Surrogate-model predictions

4H-SiC, In occupying one Si site next to a single Mg atom replacing Si; ML-estimated HSE06; binding energy (positive if they attract) (In_Si(0) + Mg_Si(0) → In_Si–Mg_Si(0)) 0.38 eV